Surrogate-model predictions

ML-estimated HSE06 gives Cu on Ga's site next to Mn on Ga's site in wurtzite GaN in P63mc an association energy for Cu_Ga(-2) + Mn_Ga(-1) → Cu_Ga–Mn_Ga(-3) of -0.88 eV.
ML-predicted r2SCAN gives interstitial Ti with charge +1 in InP in F-43m (zinc-blende) a kinetic barrier to long-range diffusion of 1.3 eV.
ML-estimated HSE06 gives the Al_Si substitutional defect next to Au on the Si sublattice in Si-I a neutral complex dissociation energy of 1.33 eV.
ML-predicted HSE06 gives Sr on the Zn sublattice and Si occupying one O site side by side in wurtzite ZnO in P63mc (remark: shallow levels aren't counted) a +4/+2 thermodynamic level (from VBM) of 0.62 eV.
ML-predicted HSE06 predicts that a single As atom replacing Hf with the N interstitial as its nearest neighbour in monoclinic HfO2 has a pair binding energy at total charge +4 of 0.55 eV.
ML-HSE06 predicts that substitutional Be on the Al sublattice paired with a Zr atom occupying an Al site in alpha-Al2O3 in R-3c has a complex binding energy, Be_Al(-1) + Zr_Al(+1) → Be_Al–Zr_Al(0) of 0.81 eV.
ML-estimated r2SCAN gives the N_Si-V_Si pair, q = 0 in SiC in P63mc (4H) a rate-limiting migration barrier of 5.97 eV.
ML-predicted HSE06 gives a complex of antimony on the tungsten site and substitutional tin on the tungsten sublattice in tungstenite (WS2) in P63/mmc a binding energy (positive if they attract) (Fermi level at the valence band's top) of -0.08 eV.
surrogate HSE06 hybrid DFT predicts that an aluminum dopant on a tin site next to vanadium at an interstitial site in tetragonal rutile tin(IV) oxide has a binding energy E_b (energy released on pairing) for Al_Sn^-1 + vanadium_i^+3 → (Al_Sn–vanadium_i)^+2 of 2.08 eV.
ML-estimated r2SCAN gives Au interstitial [-1] in rhombohedral LaAlO3 a migration enthalpy of 1.07 eV.
ML-predicted HSE06 predicts that an extra C atom between lattice sites paired with F substituting for O at nearest-neighbour distance in hexagonal La2O3 has a binding energy for F_O(+1) + C_i(0) → F_O–C_i(+1) of 0.16 eV.
estimated HSE06 predicts that B substituting for C and substitutional Cu on the C site on neighbouring sites in diamond (C) has an association energy for B_C(-1) + Cu_C(-1) → B_C–Cu_C(-2) of -0.27 eV.
surrogate HSE06 predicts that an interstitial Fe atom and interstitial Fe on neighbouring sites in bixbyite In2O3 has a stabilization energy of the pair in Fe_i(+2) + Fe_i(+2) → Fe_i–Fe_i(+4) of -0.98 eV.
ML-estimated r2SCAN gives Sb migration by the interstitial mechanism in HfSiO4 in I41/amd (zircon-type, charge +5) a diffusion barrier of 1.92 eV.
ML-estimated HSE06 predicts that Sc on Al's site next to interstitial O in 2H-AlN (remark: shallow levels aren't counted) has a +1/0 level, VBM-referenced of 0.39 eV.
ML-r2SCAN predicts that Sr_Ag with a neighbouring V_Ag in Ag in Fm-3m (fcc) has a migration barrier of 0.98 eV.
ML-predicted HSE06 gives arsenic substituting for oxygen paired with a Ni_i interstitial in monoclinic ZrO2 in P21/c an energy gain upon As_O(-1) + Ni_i(0) → As_O–Ni_i(-1) of 0.75 eV.
ML-HSE06 predicts that interstitial N in charge state -1 in HfZrO4 (ordered ferroelectric) has a hopping barrier for long-range diffusion of 1.03 eV.
surrogate HSE06 gives the Ag_Si-Ga_Si pair in α-quartz SiO2 a binding energy (positive if they attract) (Fermi level at the valence band's top) of 0.89 eV.
estimated HSE06 predicts that a nearest-neighbor pair of substitutional Zn on the Be sublattice and a Te atom occupying an O site in alpha-BeO has a binding energy at E_F = the valence band's top of 0.08 eV.
ML-estimated HSE06 predicts that the N_O-Re_Ga pair in monoclinic Ga2O3 has a binding energy (positive if they attract) (N_O(-1) + Re_Ga(+1) → N_O–Re_Ga(0)) of 0.76 eV.
surrogate HSE06 gives a complex of one Ni atom in an interstitial position and interstitial O at nearest-neighbour separation in zinc-blende SiGe (an ordered alloy) a binding energy of the complex formed via Ni_i(0) + O_i(0) → Ni_i–O_i(0) of 0.37 eV.
ML-predicted HSE06 predicts that a H_i interstitial beside interstitial Cu in zinc-blende AlAs in F-43m (remark: shallow levels aren't counted) has a (+2/0) level measured from the valence band maximum of 0.5 eV.
ML-HSE06 gives Ti migration by the interstitial mechanism in ZnSe in F-43m (zinc-blende, charge 0) a hopping barrier for long-range diffusion of 1.15 eV.